However they are worded, all statements below give machine-learned estimates of the named method's results, not calculations or measurements. Some random noise has been added.

ML-estimated r2SCAN predicts the best-site segregation energy (interface minus semiconductor interior) for an interstitial Nb atom in the interfacial region of ErPt$_{3}$ (relaxed from COD 1524324)/SiGe(001) (remark: an idealized interface) to be about -2.2 eV.
Using ML-estimated r2SCAN, we find that the interfacial segregation energy for a single Zr interstitial at the interface of ZrGe on Si(001) (remark: an idealized interface) is about -3.29 eV.
Next is an interstitial Cu atom at an interface site in the Y (hcp)/Ge(111) stack (remark: an idealized interface), where ML-estimated r2SCAN puts the interfacial segregation energy (energy at the preferred interface site, taking the semiconductor interior as zero) at -1.97 eV.
According to ML-estimated r2SCAN, the dopant segregation energy (positive if the dopant prefers the semiconductor interior to every interface site) for the Mg-on-Si substitution at the Si(001) face beneath a layer of Zr$_{5}$Ge$_{3}$ (remark: an idealized interface) equals -4.36 eV.
The dopant segregation energy for Te occupying one Si site at the interface that SiGe(001) forms with NiSi (MnP type) (remark: an idealized interface), according to ML-estimated r2SCAN, is about -1.87 eV.
The ML-estimated r2SCAN functional places the segregation energy (final minus initial energy as the dopant leaves the semiconductor interior for the best interface site) for an extra Ni atom between lattice sites at the buried interface of Sr$_{5}$Ge$_{3}$ (relaxed from COD 8101451)-covered Si(110) (remark: an idealized interface) at -1.2 eV.
In the ML-estimated r2SCAN description of Te occupying one Si site placed at the Zr$_{5}$Ge$_{3}$ (Mn5Si3 type)-on-SiGe(110) interface (remark: an idealized interface), the segregation energy (final minus initial energy as the dopant leaves the semiconductor interior for the best interface site) is -2.38 eV.
For the dopant segregation energy (best interface site relative to the semiconductor interior, negative if the interface is preferred) for Te on a host lattice site where IrSn$_{2}$ meets Si(110) (remark: an idealized interface), the ML-estimated r2SCAN value is about -1.9 eV.
[ML-estimated r2SCAN] The interfacial segregation energy for the Cr/Si(111) interface with an interstitial B atom (remark: an idealized interface) is about -3.4 eV.
The ML-estimated r2SCAN data give the segregation energy (minimum dopant energy over interface sites minus its energy within the semiconductor) for the Ba (bcc)/Si(001) interface with S occupying one Si site (remark: an idealized interface) as -2.3 eV.
